Estimates, from a fitted model

ML-estimated bulk modulus [GPa]
MgRuO3 | 179
K(FeP3)4 | 135
LiFeI3 | 17.2
Zn2NBr0.9I0.1 | 71
Co3Mo2Cl10O20 | 18.9
GeS0.11Se0.89 | 36.3
Li0.6Fe1.4HSeO (No. 129) | 49.7
Ti2AlP0.67N0.33 | 147
V2GeC0.3N0.7 | 199
La0.6Ca0.4MnO3 | 154
P4132 Mo3Pd2C | 300
SrZr6 | 68
TiNiP | 180
ZrPdPtAu | 192
MoAl2 | 157
Fe2.925Ca0.081Mg0.069Al1.9Si3O11.64Se0.36 | 173
Te6MnS13 | 19.5
Sr2Gd2Ti2Mg2O11 | 143
LiTe(SiO3)2 | 63
Pd54Mn23Al23 | 140
Fe0.9Ni0.1 | 146
LaSc12Ni4 | 65
Ba2MgGe2Te7 | 25.3
Pt0.5Re0.5 | 333
YPd0.06Ni1.94P2 | 139
KCsPrYF8 | 52
Zr0.8Ta0.2C0.88 | 223
AgBr0.9Cl0.1 | 39.5
Sr0.6Ba2.4MoNbO8.5 | 73
Si0.95Ge0.05C | 216
Nb1.2Mn1.8 | 165
SrZnAsF | 62